# Neural-network predictions

| formula | functional | n-type SBH [eV] |
|---|---|---|
| Au(111) on SrO(110) (rock salt structure) | ML-r2SCAN+rVV10 with HSE06 band edges | 2.49 |
| Zn(0001) on top of YPO4(100) (zircon structure) | ML-r2SCAN+rVV10 with HSE06 band edges | 3.29 |
| Ir(111) on top of C(110) (diamond structure) | ML-r2SCAN+rVV10 with HSE06 band edges | 4.13 |
| Ni(001) on LiTaO3(10−10) (lithium niobate structure) | ML-r2SCAN+rVV10 with HSE06 band edges | 1.47 |
| V(110) on CaTiO3(100) (orthorhombic perovskite structure) | ML-r2SCAN+rVV10 with HSE06 band edges | -0.01 |
| Be(0001) on top of MgCO3(10−14) (calcite structure) | ML-r2SCAN+rVV10 with HSE06 band edges | 3.20 |
| Au(001) on top of LiF(110) (rock salt structure) | ML-r2SCAN+rVV10 with HSE06 band edges | 6.49 |
| Ag(111) on top of V2O5(001) (shcherbinaite structure) | ML-r2SCAN+rVV10 with HSE06 band edges | 0.55 |
| Pd(001) on BeO(10−10) (wurtzite structure) | ML-r2SCAN+rVV10 with HSE06 band edges | 5.83 |
| Ga(010) on top of CaO(110) (rock salt structure) | ML-r2SCAN+rVV10 with HSE06 band edges | 1.74 |
| Au(111) on Li2SiO3(100) (lithium metasilicate structure) | ML-r2SCAN+rVV10 with HSE06 band edges | 4.54 |
| Nb(110) on top of PbF2(110) (fluorite structure) | ML-r2SCAN+rVV10 with HSE06 band edges | 2.15 |
| Au(001) on top of ThO2(110) (fluorite structure) | ML-r2SCAN+rVV10 with HSE06 band edges | 4.01 |
| Pd(001) on SnO2(110) (rutile structure) | ML-r2SCAN+rVV10 with HSE06 band edges | 0.16 |
| TiN(001) on top of BaWO4(001) (scheelite structure) | ML-r2SCAN+rVV10 with HSE06 band edges | 1.02 |
| Mo(110) on top of ZrO2(001) (baddeleyite structure) | ML-r2SCAN+rVV10 with HSE06 band edges | 1.17 |
| Ru(0001) on top of GaN(11−20) (wurtzite structure) | ML-r2SCAN+rVV10 with HSE06 band edges | 1.34 |
| Sb(0001) on top of LaInO3(010) (orthorhombic perovskite structure) | ML-r2SCAN+rVV10 with HSE06 band edges | 1.47 |
| Be(0001) on top of SiO2(101) (α-cristobalite structure) | ML-r2SCAN+rVV10 with HSE06 band edges | 4.52 |
| Zn(0001) on top of MgWO4(−111) (wolframite structure) | ML-r2SCAN+rVV10 with HSE06 band edges | 0.47 |
| TiN(001) on HfO2(001) (baddeleyite structure) | ML-r2SCAN+rVV10 with HSE06 band edges | 1.23 |
| Ir(111) on top of PbWO4(001) (scheelite structure) | ML-r2SCAN+rVV10 with HSE06 band edges | 1.95 |
| Cd(0001) on top of CaF2(110) (fluorite structure) | ML-r2SCAN+rVV10 with HSE06 band edges | 4.03 |
| Zn(0001) on top of BaWO4(001) (scheelite structure) | ML-r2SCAN+rVV10 with HSE06 band edges | 2.00 |